README: all listed values are machine-learned estimates of what the stated method would give and should not be cited as calculations or measurements. Some random noise has been added.

For a system consisting of H at an interstitial site and the Ru_i defect in adjacent positions in the bixbyite In2O3 lattice, the estimated HSE06 binding energy (neutral pair relative to its separate neutral parts, positive if bound) is 0.3 eV.
Next is the RhSi (FeSi type)/Si(110) heterointerface hosting the W_i defect (remark: an idealized interface), where estimated r2SCAN puts the best-site segregation energy at -2.07 eV.
Property: relaxed work of separation (cost per unit area of detaching the film, with the impurity on the more favourable face); system: the Os(0001)/C54-type TiSi2(010) junction incorporating Mn at 6.2 atoms per nm² (remark: not checked against measurements); estimated r2SCAN value: about 4.4 J/m².
Q: What is the estimated HSE06 neutral-pair binding energy for a complex of In at a site normally held by Hf and Na at a site normally held by Hf at nearest-neighbour separation in HfZrO4 (Pc)? A: -0.4 eV.
Checked the estimated r2SCAN bulk-to-interface transfer energy (dopant energy at the best interface site minus that in the semiconductor) for the Zn interstitial sitting between the NiSi film and the Ge(001) surface (remark: an idealized interface) and got -1.6 eV.
At the estimated HSE06 level, the pair binding energy (energy of the isolated neutral defects minus that of the neutral pair) for substitutional Al on the Ge site and vanadium substituting for Ge in adjacent positions in the germanium lattice is 0.6 eV.
For the Pd interstitial placed at the Sn-on-SiGe(110) interface (remark: an idealized interface), we find the estimated r2SCAN dopant segregation energy (positive if the dopant prefers the semiconductor interior to every interface site) to be -1.5 eV.
The relaxed separation energy per unit area obtained with estimated r2SCAN for the Be(0001)-on-MgF2(101) (rutile structure) interface carrying F at a coverage of 0.33 ML (remark: not checked against measurements) is 0.4 J/m².
Q: What is the estimated HSE06 pair binding energy for germanium containing substitutional Br and W occupying one Ge site as nearest neighbours (remark: all defects neutral)? A: 2.0 eV.
The dopant segregation energy (positive if the dopant prefers the semiconductor interior to every interface site) for B at a site normally held by Si at the buried interface of Ti3Cu4-covered Si(001) (remark: an idealized interface), according to estimated r2SCAN, is about -0.59 eV.
For the defect binding energy (pair and separate parts all uncharged, positive means bound) of N on the Si sublattice next to F occupying one Ge site in SiGe, estimated HSE06 yields 2.33 eV.
With estimated r2SCAN+rVV10, the work of separation after relaxation for Ir(111) on Al-ended Ti3AlC2(0001) (312 MAX structure) with 3.5e14 atoms/cm² of H between them (remark: this method has passed no lab check, and failed one on pairs that react) is about 4.19 J/m².
